{"compound": "Hf₂Ni in contact with Ge(001)", "method": "ML-r²SCAN with HSE06 band edges", "remark": "this method failed a lab check", "Schottky barrier height for electrons [eV]": 0.46}
{"compound": "AlZnRhTi(110) surface", "space_group": "F-43m", "method": "ML-DFT (r2SCAN)", "WF [eV]": 4.40}
{"compound": "Cd₂LaOF₅(100) surface", "space_group": "Pnma", "method": "ML-DFT (r2SCAN)", "E_surf [J/m²]": 0.58}
{"compound": "HfY₂O₄F₂", "space_group": "P-3m1", "method": "ML-r²SCAN+rVV10", "CBM effective mass [m0]": 1.15}
{"compound": "Ag2AlSbO4", "space_group": "Pmn21", "method": "ML-r²SCAN+rVV10", "hole eff. mass [m0]": 1.47}
{"compound": "MgO₂H₂(0001) (P-3m1) contacted by TiN(100) (Fm-3m), lattice match 2", "method": "ML-r²SCAN+rVV10 with HSE06 band edges", "remark": "this method failed a lab check", "Schottky barrier height for electrons [eV]": 2.59}
{"compound": "Ca₁₁P₄O₅", "space_group": "P-1", "method": "ML-DFT (r2SCAN)", "compression modulus [GPa]": 64}
{"compound": "Cs3Fr2Br5", "space_group": "C2/m", "method": "ML-r²SCAN+rVV10", "CBM effective mass [m0]": 0.38}